A machine-learned model estimated all of the following values to approximate the stated functional; they are not calculations or measurements. Some random noise has been added.

Density functional theory with surrogate r2SCAN puts the interface segregation energy (referenced to the dopant inside the semiconductor, negative if the best interface site attracts it) for an extra Nb atom between lattice sites at the interface between Sc (hcp) and Si(001) (remark: an idealized interface) at about -1.51 eV.
The best-site segregation energy for substitutional In located at the Ge(001)/ZrSi2 boundary (remark: an idealized interface), according to surrogate r2SCAN, is -0.6 eV.
Applied to the complex formed when one S atom in an interstitial position joins a dopant-vacancy complex of composition As4V in germanium, surrogate HSE06 gives the interstitial binding energy (relative to the existing neutral cluster and a distant neutral interstitial, positive if bound) as 0.91 eV.
Surrogate HSE06 association energy (energy released on pairing, with all species neutral) for substitutional Ga with the S interstitial as its nearest neighbour in Ge (Fd-3m): 0.5 eV.
The surrogate HSE06 functional places the defect binding energy (pair and separate parts all uncharged, positive means bound) for Na on the Te sublattice adjacent to vanadium substituting for Te in monolayer MoTe2 at about 1.2 eV.
Property: energy of segregation (dopant at the optimal interface site minus dopant in the semiconductor); system: N substituting for Si where Pt2Sn3 (relaxed from COD 1522860) meets Si(111) (remark: an idealized interface); surrogate r2SCAN value: about -1.4 eV.
The entry for an interstitial Ta atom and the C-on-S substitution side by side in zinc-blende ZnS records the surrogate HSE06 binding energy (drop in energy from two distant neutral defects to one neutral pair) as 5.5 eV.
Going by surrogate HSE06, the neutral-state binding energy for H at a site normally held by C in the first coordination shell of an interstitial Nb atom in 4H-SiC should be about 5.5 eV.
For the interfacial work of separation (both surfaces relaxed, impurity retained by the one that binds it more strongly) for Fe(110) deposited over H impurities at 9.1e14 cm⁻² on NaCl(110) (rock salt structure) (remark: not checked against measurements), the surrogate r2SCAN value is 0.1 J/m².
For a pair of adjacent defects in La2O3 comprising the V_O defect and vanadium at an interstitial site, we find the surrogate HSE06 binding energy (cost of moving the two defects far apart, all species neutral) to be 1.57 eV.
Evaluating the pair binding energy (neutral charge states, negative if unbound) for a single As atom replacing Sn and the Li_i defect in adjacent positions in the SnO lattice with surrogate HSE06 gives 0.87 eV.
For a substitutional C atom at the interface of SiGe(001) with an overlayer of Ta5Si3 (relaxed from COD 1528331) (remark: an idealized interface), the interfacial segregation energy expected from surrogate r2SCAN is about -1.6 eV.
The predicted energy of segregation (dopant at the optimal interface site minus dopant in the semiconductor) for substitutional Be on the Si site at the buried interface of V3Ge-covered Si(001) (remark: an idealized interface), using surrogate r2SCAN, is about -2.0 eV.
Applied to the P-on-Si substitution at the Y5Ge3 (Mn5Si3 type)/Si(001) interface (remark: an idealized interface), surrogate r2SCAN gives the interface segregation energy (referenced to the dopant inside the semiconductor, negative if the best interface site attracts it) as -1.05 eV.
Note on the YAs/Si(001) heterointerface hosting an extra Pt atom between lattice sites (remark: an idealized interface): dopant segregation energy (positive if the dopant prefers the semiconductor interior to every interface site) with surrogate r2SCAN is about -2.4 eV.
Density functional theory with surrogate r2SCAN+rVV10 puts the impurity-modified work of separation for Pt(001) deposited over 9.4e14 atoms/cm² of N on Fe2P-type Pd2Si(11-21) (remark: this method has passed no lab check, and failed one on pairs that react) at 1.5 J/m2.
